These calculated values have been blurred a little, so none is exact.

For the binding energy of the complex (isolated defects minus complex) for S_O^0 + Si_Hf^0 ⇌ (S_O–Si_Hf)^0 of the S_O–Si_Hf complex in monoclinic hafnium oxide (P2_1/c, monoclinic) (remark: a level of S_O–Si_Hf may be missing), approximate DFT-r2SCAN yields about 2.34 eV.
The short answer is that the approximate DFT-HSE06 binding energy of the complex (isolated defects minus complex) for EF = Ev + Eg/2 for the Si_Ga–O_i complex in IGZO (P2/m, monoclinic, an ordered alloy) is 0.0 eV.
The binding energy of the complex (isolated defects minus complex) for Al_In^0 + Zr_In^+1 ⇌ (Al_In–Zr_In)^+1 for Al on In's site next to Zr on In's site in bixbyite In2O3 (Ia-3), according to approximate DFT-r2SCAN, is about -0.24 eV.
Approximate DFT-r2SCAN binding energy of the complex (isolated defects minus complex) for C_S^0 + Mo_W^0 ⇌ (C_S–Mo_W)^0 for C on S's site next to Mo on W's site in 2H-WS2 (P63/mmc): about 0.3 eV.
Within the approximate DFT-r2SCAN approximation, the binding energy of the complex (isolated defects minus complex) for Si_N^+2 + O_i^+1 ⇌ (Si_N–O_i)^+3 for the Si_N–O_i complex in beta-silicon nitride (remark: Si_N–O_i(+3) can rearrange into a lower defect; the host may rearrange around Si_N–O_i(+3); Si_N–O_i can rearrange into a lower defect) takes the value 4.24 eV.
For the binding energy of the complex (isolated defects minus complex) for n-type limit, EF = Ec for the V_S–V_S complex in zinc-blende ZnS, the approximate DFT-HSE06 value is about 0.6 eV.
We report the approximate DFT-r2SCAN binding energy of the complex (isolated defects minus complex) for C_Si^-4 + O_i^-2 ⇌ (C_Si–O_i)^-6 for the C_Si–O_i complex in β-silicon nitride (P6_3/m, hexagonal) (remark: some electrons of C_Si–O_i(-6) may be the host's own; C_Si–O_i(-6) may not be converged; C_Si–O_i can rearrange into a lower defect; C_Si(-4) can rearrange into a lower defect; some electrons of C_Si(-4) may be the host's own; C_Si(-4) may not be converged; the host may rearrange around O_i(-2)) as -1.60 eV.
With exchange and correlation described by approximate DFT-r2SCAN, the binding energy of the complex (isolated defects minus complex) for Al_C^-1 + Be_C^0 ⇌ (Al_C–Be_C)^-1 for the Al_C–Be_C complex in carbon (Fd-3m, cubic) is 4.21 eV.
Next is interstitial H next to interstitial H in BN (F-43m), where approximate PBE0 puts the binding energy of the complex (isolated defects minus complex) for H_i^0 + H_i^0 ⇌ (H_i–H_i)^0 at about 3.88 eV.
The approximate DFT-HSE06 functional places the binding energy of the complex (isolated defects minus complex) for N_O^0 + V_O^+2 ⇌ (N_O–V_O)^+2 for N on O's site next to a vacancy of O in cubic Y2O3 (Ia-3) at 0.02 eV.
The predicted binding energy of the complex (isolated defects minus complex) for n-type limit, EF = Ec for the Sn_Ge–V_Si complex in zinc-blende SiGe (F-43m, cubic, an ordered alloy) (remark: Sn_Ge(0) can rearrange into a lower defect), using approximate DFT-HSE06, is 1.1 eV.
Note that the approximate DFT-HSE06 binding energy of the complex (isolated defects minus complex) for C_Si^0 + F_O^-1 ⇌ (C_Si–F_O)^-1 for the C_Si–F_O complex in low quartz (silica) is about 0.68 eV.
The binding energy of the complex (isolated defects minus complex) for p-type limit, EF = Ev obtained with approximate DFT-HSE06 for the Te_P–V_P complex in gallium phosphide (remark: Te_P–v_P can rearrange into a lower defect; v_P can rearrange into a lower defect) is 0.0 eV.
As for the Ca_Y–V_O complex in bixbyite yttrium oxide, the binding energy of the complex (isolated defects minus complex) for Ca_Y^-1 + V_O^0 ⇌ (Ca_Y–V_O)^-1 with approximate DFT-r2SCAN comes out at -0.01 eV.
The binding energy of the complex (isolated defects minus complex) for Be_Al^-1 + H_i^-1 ⇌ (Be_Al–H_i)^-2 that approximate DFT-HSE06 assigns to the Be_Al–H_i complex in aluminum arsenide (remark: Be_Al–H_i(-2) is lower with its parts further apart) is about -1.09 eV.
Entry for the Ca_Ga–In_Ga complex in β-gallium oxide (C2/m, monoclinic): approximate DFT-HSE06 binding energy of the complex (isolated defects minus complex) for EF = Ev + Eg/2 = -0.21 eV.
Q: What is the approximate PBE0 binding energy of the complex (isolated defects minus complex) for V_O^+2 + V_Y^-3 ⇌ (V_O–V_Y)^-1 for a vacancy of O next to a vacancy of Y in cubic Y2O3 (Ia-3)? A: 2.85 eV.
